Neural-network predictions for known or invented materials.

formula, symmetry, system, method, remark, result
amorphous Sb18Te82, -, -, ML-r2SCAN+rVV10, a learned potential made the glass, Young's modulus 20 GPa
vanadium(V) oxyfluoride (VOF₃), "P2₁/c, no. 14", "(010) surface, from the bulk band edges", ML-r2SCAN+rVV10, -, ionization energy 10.3 eV